Estimated by a model fitted to DFT

formula	case	functional	remark	result
wurtzite GaN	Fe atom occupying a Ga site next to a Mn atom occupying a Ga site	ML-HSE06	shallow levels aren't counted	transition level above valence band (0/-1) 1.59 eV
monoclinic HfO2	Te_O substitution next to W on the Hf site	ML-HSE06	shallow levels aren't counted	transition level above valence band (-1/-2) 5.3 eV